Estimated by a model fitted to DFT

The iron-hydrogen pair (Fe_{Hf}–H_{i}) in monoclinic HfO2 (P21/c) was studied in surrogate hybrid DFT (HSE06), where its binding energy (positive if they attract) (Fermi level at the host's own trapped hole's level) equals -0.09 eV. Within ML-hybrid DFT (HSE06), interstitial C next to interstitial Cu in diamond cubic Si (Fd-3m) is found to have a binding energy (positive if they attract) (C_i(0) + Cu_i(+1) → C_i–Cu_i(+1)) of 0.81 eV.